To the reader: each result here is what a machine-learned model estimates the named functional would give, not a calculation or measurement. Some random noise has been added.

With ML-r2SCAN, the interface segregation energy for the Ga-on-Ge substitution at the plane of contact between Sr5Ge3 and Ge(110) (remark: an idealized interface) is -0.4 eV.
The ML-HSE06 association energy (energy released on pairing, with all species neutral) for a complex of Si on the Ge sublattice and substitutional W on the Ge site at nearest-neighbour separation in Ge is 0.4 eV.
With the ML-HSE06 functional, the association energy (energy released on pairing, with all species neutral) for Al at a site normally held by C adjacent to one Sr atom in place of a host C atom in C (Fd-3m) works out to 3.5 eV.
For reference, the ML-r2SCAN+rVV10 relaxed work of separation (cost per unit area of detaching the film, with the impurity on the more favourable face) for a layer of Ba(110) on a substrate of tungsten carbide-type MoC(10-10) with 7.5 atoms of H per square nanometre sandwiched between them (remark: this method has passed no lab check, and failed one on pairs that react) is about 1.6 J/m2.
Applied to a single Na atom replacing Ge immediately neighbouring Na at an interstitial site in SiGe (F-43m), ML-HSE06 gives the defect-pair binding energy (all species neutral, positive for attraction) as about 2.22 eV.
We report the ML-HSE06 pair binding energy (energy of the isolated neutral defects minus that of the neutral pair) for the Au interstitial and the Ta interstitial in adjacent positions in the BN (F-43m) lattice as about 3.41 eV.
When Sn substituting for Si at the plane of contact between Re (hcp) and Si(111) (remark: an idealized interface) is treated with ML-r2SCAN, the energy of segregation (dopant at the optimal interface site minus dopant in the semiconductor) is -0.5 eV.
The sequential binding energy (energy with which the preformed neutral cluster holds one further neutral interstitial) that ML-HSE06 assigns to the defect in Ge (Fd-3m) made by adding the Ru interstitial to a vacancy decorated with two Si on adjacent substitutional sites is 4.5 eV.
The table lists the ML-HSE06 neutral-pair binding energy for the Pd-on-Si substitution in the first coordination shell of interstitial vanadium in SiGe, ordered as zinc blende (the real alloy is random) as 1.8 eV.
